Estimates for ideal, clean interfaces

orthorhombic PtGe<sub>2</sub>(101) on cubic KBr(110); estimated r2SCAN+rVV10 (remark: this method failed a lab check: work of separation); ideal work of separation (W<sub>sep</sub>): 0.4 J/m²
Ta(110)/lithium metasilicate-type Li<sub>2</sub>SiO<sub>3</sub>(100) interface; estimated r2SCAN+rVV10 (remark: this method failed a lab check: a work of adhesion's change between two substrates); separation work: 0.8 J/m²
Pm-3m LiTl(100) on P4/mmm CuAu(110); estimated r2SCAN+rVV10; ideal work of separation (W<sub>sep</sub>): 2 J/m²
Al(111)/rhenium diboride-type ReB<sub>2</sub>(11−20) interface; estimated r2SCAN+rVV10 (remark: this method has passed no lab check, and failed one on pairs that react); separation work: 3.6 J/m²
tetragonal MnGa(001) on orthorhombic BaBr<sub>2</sub>(101); estimated r2SCAN+rVV10 (remark: this method failed a lab check: work of separation); ideal work of separation (W<sub>sep</sub>): 0.5 J/m²
Co(0001)/B-terminated aluminium diboride-type NbB<sub>2</sub>(0001) interface; estimated r2SCAN+rVV10 (remark: this method has passed no lab check, and failed one on pairs that react); separation work: 4.7 J/m²
hexagonal Tb(10-11) on monoclinic Lu<sub>2</sub>Si<sub>2</sub>O<sub>7</sub>(010); estimated r2SCAN+rVV10 (remark: this method failed a lab check: work of separation); ideal work of separation (W<sub>sep</sub>): 1.7 J/m²
Pt(001) on TiO2(001) (brookite structure); estimated r2SCAN+rVV10 (remark: this method failed a lab check: a work of adhesion's change between two substrates); separation work: 1.3 J/m²
cubic ZrB<sub>12</sub>(111) on W(111) (Im-3m); estimated r2SCAN+rVV10; ideal work of separation (W<sub>sep</sub>): 5.6 J/m²
cubic NbIr<sub>3</sub>(100) on cubic LiH(100); estimated r2SCAN+rVV10 (remark: this method failed a lab check: work of separation); ideal work of separation (W<sub>sep</sub>): 3.3 J/m²
I4/mmm La2BiO2(101) on P-3m1 SiTe2(01-11); estimated r2SCAN+rVV10; ideal work of separation (W<sub>sep</sub>): 1.1 J/m²
Pm-3n Mo3Ga(110) on P4/mbm Mo3B2(201); estimated r2SCAN+rVV10; ideal work of separation (W<sub>sep</sub>): 4.8 J/m²